Rough figures, taken from calculations and perturbed at random.

In the case of Au migration by the interstitial mechanism in GaP (F-43m, zinc-blende, charge -1), the 3D migration barrier from approximate r2SCAN meta-GGA is 0.74 eV.
We report the approximate r2SCAN meta-GGA migration barrier along [0 1 0] for In_i diffusion in θ-Al2O3 (q = +3) (remark: The r2SCAN search in the smaller supercell gave a path whose top lies 0.5 eV above this path's highest saddle in that same cell; In r2SCAN a form with the displaced host atom further from the guest, or the host further rearranged, lies up to 0.5 eV below the lowest compact form; The r2SCAN search in 100 sites also met a path whose top is at only about 0.8 eV) as about 0.47 eV.
The approximate HSE06 hybrid DFT value of the barrier to migration along the (0 0 1) plane for B_i diffusion in 4H-SiC (q = +1) is about 0.91 eV.
In approximate HSE06 hybrid DFT, the barrier to migration along the (0 0 1) plane associated with vacancy-mediated Sn diffusion on the La sublattice in hexagonal La2O3 (q = -2) is 1.53 eV.
Approximate r2SCAN meta-GGA puts the 3D migration barrier for Br_i diffusion in tetragonal SrTiO3 (q = -1) (remark: r2SCAN's barrier changed by +0.34 eV from the smaller supercell to the larger, so it may not be converged in the cell's size) at about 2.15 eV.
For the 3D migration barrier for Pt_i diffusion in Ge (q = 0), the approximate HSE06 hybrid DFT value is 0.5 eV.
Going by approximate HSE06 hybrid DFT, the migration barrier along [0 0 1] for Zr_i diffusion in α-quartz GeO2 (q = +4) should be 1.30 eV.
Question: For In_i diffusion in α-quartz GeO2 (q = +3), what is the migration barrier along [0 0 1] in approximate r2SCAN meta-GGA? Answer: 0.89 eV.
The approximate r2SCAN meta-GGA data give the 3D migration barrier for La_i diffusion in wurtzite BeO (q = +3) as 3.01 eV.
At the approximate HSE06 hybrid DFT level, the migration barrier along [1 0 0] for Co_i diffusion in ordered ferroelectric HfZrO4 (q = +3) (remark: At the highest saddle the closed shell isn't the lowest electronic state; If the spin changes on the way, to 2 unpaired electrons, the barrier in r2SCAN in the smaller cell could be as low as 3.18 eV; If the spin changes on the way, to 4 unpaired electrons, the barrier in r2SCAN could be as low as 2.86 eV; If the spin changes on the way, to 4 unpaired electrons, the barrier in HSE06 could be as low as 2.88 eV) is 4.52 eV.
Approximate HSE06 hybrid DFT | F migration by the interstitial mechanism in WS2 (P63/mmc, bulk 2H, charge -1) (remark: r2SCAN's barrier changed by -0.12 eV from the smaller supercell to the larger, so it may not be converged in the cell's size) | barrier to migration along the (0 0 1) plane | about 1.3 eV
